amorphous SiCaON (35.8 at.% Si, 5.8 at.% Ca, 20.4 at.% O and 38 at.% N); ML-r2SCAN meta-GGA (remark: a learned potential made the glass); DC dielectric constant: 8.5
Bi₂Ba₅O₁₀ in C222₁, #20; ML-r2SCAN meta-GGA (remark: without LO-TO splitting); highest Γ-point phonon frequency: 643 cm⁻¹
MgS/Ga₀.₇₅In₀.₂₅P interface grown on GaP(001); ML-HSE06 with spin–orbit coupling (remark: this method failed a lab check); valence band offset E_v(MgS) − E_v(In₀.₂₅Ga₀.₇₅P): -2.03 eV
Hf-ended HfB₂(0001)–Ir(111) interface; ML-r2SCAN+rVV10 (remark: this method failed a lab check); separation work: 6.30 J/m^2
Mg₅GeO₆ in C2/m, #12; ML-r2SCAN+rVV10; bulk modulus: 160 GPa
Ca₄Sb₂O(001) covered by TmAu(100); ML-r2SCAN+rVV10 with HSE06 band edges (remark: this method failed a lab check; 4f levels left out); electron Schottky barrier: 0.09 eV
InSb(110) covered by NbAs(001); ML-r2SCAN+rVV10 with HSE06 band edges (remark: this method failed a lab check); electron Schottky barrier: -0.08 eV
MgBe₄SnO₆(112̄0) surface in P6₃/mmc, #194; ML-DFT (PBEsol); VBM depth below vacuum: 5.33 eV
P42/mnm MgF2(101) on Fm-3m PbSe(100), fit 2; ML-r2SCAN+rVV10 with HSE06 band edges; valence band offset E_v(MgF₂) − E_v(PbSe): -5.96 eV
amorphous Ge-Te-As-In (30 at.% Te, 18 at.% As and 17 at.% In, balance Ge); ML-r2SCAN+rVV10 (remark: a learned potential made the glass); density: 5.63 g cm⁻³
Co₃Ni₃S₈(101̄4) surface in R3̄m, #166; an ML model of the study of adsorption in HSE06 (starting from r2SCAN+rVV10's structures); HSE06-calculated sulfur adsorption energy ΔE_S: 0.17 eV
Li dissolved in Co (hcp) at 600 K; ML-r2SCAN meta-GGA; grain boundary segregation free energy: -0.20 eV
SnRuNiSc(100) surface in F4̄3m, #216; ML-r2SCAN meta-GGA; γ_surf: 1.84 J/m^2
YPu₃C in Cmcm, #63; ML-r2SCAN meta-GGA; ρ(300 K): 159 uOhm cm
I4/mcm W5Si3(110) on Fm-3m CaTe(100); ML-r2SCAN+rVV10 with HSE06 band edges (remark: this method failed a lab check); electron Schottky barrier: 0.64 eV
amorphous Co-Ni-W (19 at.% Ni and 16 at.% W, balance Co); ML-r2SCAN meta-GGA (remark: a learned potential made the glass; the modulus is about 15% above a fully relaxed glass's); Young modulus: 172 GPa
Nb₂C(011̄1)–K(110) interface; ML-r2SCAN+rVV10 (remark: this method failed a lab check); separation work: 0.87 J/m^2
two-layer YSe₃ slab; ML-r2SCAN+rVV10 (remark: this method failed a lab check); work of adhesion (W_ad): 0.372 J/m^2
V₁₂HfCa₃O₃₂ in C2/m, #12; ML-r2SCAN+U; shear modulus G: 41.1 GPa
AlGa2SbN2O9 in Cm; ML-r2SCAN, quasi-harmonic to first order; mean linear thermal expansion coefficient at 300 K from r2SCAN: 8.1 ppm/K
RbBeSiAgO4 in Pmc21; an ML model of a calculation of effective masses (r2SCAN on HSE06's structure, without spin-orbit coupling); average hole effective mass: 3.4 m_0
KBr(001)–La(111) interface; ML-r2SCAN+rVV10 (remark: this method failed a lab check); separation work: 0.41 J/m^2
AlAuPd₆ in P4/mmm, #123; ML-HSE06 hybrid DFT; predicted electronic band gap: 0.00 eV
amorphous Si11Se89; ML-r2SCAN+D3 (remark: a learned potential made the glass); predicted electronic gap not counting tail states: 1.76 eV
V₄MnMgO₁₂ in P1, #1; ML-HSE06 hybrid DFT; predicted electronic band gap: 2.49 eV
Cr₃Zr gate electrode on amorphous ZrO₂; ML-r2SCAN meta-GGA (remark: a learned potential made the glass); work of separation W_sep without relaxation: 3.63 J/m^2
Al₂ScB₆ in P6/mmm, #191; ML-r2SCAN+rVV10; shear modulus G: 150 GPa
CuFe₂Hf₂SbF₁₇ in P1̄, #2; ML-r2SCAN+U and HSE06; static dielectric constant κ: 8.4
crystalline Ga3Ta on amorphous ZrO2; ML-r2SCAN meta-GGA (remark: a learned potential made the glass; this method failed a lab check); WF_eff: 3.94 eV
VBe₂N₃ in Cmc2₁, #36, point defect Be_V, at the chemical potential limit most favorable to the defect; ML-r2SCAN with HSE06 band edges (remark: further charges may be stable); formation energy with the Fermi level at midgap: 3.40 eV
SmCuO2 in R-3m; ML-r2SCAN meta-GGA; hole effective mass: 2.71 m_0
Ta₂CrSr₂KO₉ in P3̄m1, #164; ML-r2SCAN meta-GGA; bulk modulus: 187 GPa